Surrogate-model predictions

4H-silicon carbide, Ge_Si–In_Si pair by ML-predicted hybrid DFT (HSE06) (remark: shallow levels aren't counted) => trap level E_t − E_v (0/−1) 0.38 eV